Mn3Sb3Rh4O5 [P4/nmm] | ML-r2SCAN+rVV10 | bulk modulus B: 110 GPa
amorphous Ta2O5/WO3-doped TiO2 (11.7 mol% Ta2O5 and 8.9 mol% WO3) | ML-r2SCAN (remark: a learned potential made the glass) | dielectric constant κ (static): 26.1
monolayer SnO on CoSi2(110) | ML-r2SCAN+rVV10 | unrelaxed work of adhesion: 1.43 J/m^2
Sr3Al3Si2SbO14 [P321], Sr vacancy | ML-DD-RSH-CAM (remark: further charges may be stable) | (0/-1) thermodynamic transition level above the valence band edge: 2.53 eV
TaSi3/amorphous ZrO2 interface, with 7 O/nm² at the interface | ML-r2SCAN (remark: a learned potential made the glass; this method failed a lab check) | metal gate effective work function: 3.91 eV
amorphous Co51Y49 oxynitride with 45% N | ML-r2SCAN with HSE06's shift (remark: a learned potential made the glass; this method failed a lab check) | predicted E_g (Tauc): 3.03 eV
Fm-3m ZrO2(110) on a P-3m1 Pr2O2Se(01-11) substrate | ML-r2SCAN+rVV10 (remark: this method failed a lab check) | separation work: 1.37 J/m^2
film of amorphous Sc0.8Zr0.2O1.37N0.15 on SiGe3 | ML-r2SCAN with hybrid band edges (remark: a learned potential made the glass; this method failed a lab check) | electron tunneling barrier: 2.00 eV
Y2Rh4MgGe3 [P-4m2] | ML-r2SCAN | formation enthalpy: -0.86 eV atom⁻¹
AlSb(001) covered by YIr | ML-r2SCAN | interface energy per unit area: -0.05 J/m^2
RbS2Sm [P-1, #2] | ML-r2SCAN | electronic contribution to the dielectric constant from r2SCAN: 4.52
CaLa2O5Sr [Cmce, #64], (110) surface plane | ML-r2SCAN+rVV10 | valence band maximum below the vacuum level: 4.41 eV